Approximate values: calculated results with some random noise added.

Density functional theory with approximate DFT (r2SCAN) puts the activation energy of diffusion for V_Rh-mediated W_Rh diffusion in rhodium at 3.8 eV.
For vacancy-mediated vanadium diffusion on the tantalum sublattice in tantalum (Im-3m, bcc), the activation energy of diffusion at the approximate DFT (r2SCAN) level of theory is about 3.81 eV.
The approximate DFT (r2SCAN) activation energy of diffusion for V_Rh-mediated Cr_Rh diffusion in rhodium is 3.32 eV.
The entry for V_Ti-mediated Sn_Ti diffusion in titanium (P6_3/mmc, hcp) records the approximate DFT (r2SCAN) activation energy of diffusion as about 2.91 eV.
Approximate DFT (r2SCAN) activation energy of diffusion for Mn migration by the vacancy mechanism in Nb (Im-3m, bcc, on Nb's site, paired with a vacancy of Nb): 2.8 eV.
Method: approximate DFT (r2SCAN); property: activation energy of diffusion; structure: V_Ag-mediated Al_Ag diffusion in silver; value: 1.09 eV.
If you need the activation energy of diffusion for V_Ru-mediated Al_Ru diffusion in ruthenium, approximate DFT (r2SCAN) gives 4.5 eV.
With the approximate DFT (r2SCAN) functional, the activation energy of diffusion for V_Ru-mediated Nb_Ru diffusion in ruthenium works out to about 4.8 eV.
Approximate DFT (r2SCAN) activation energy of diffusion for V_Co-mediated In_Co diffusion in cobalt (P6_3/mmc, hcp): 2.73 eV.
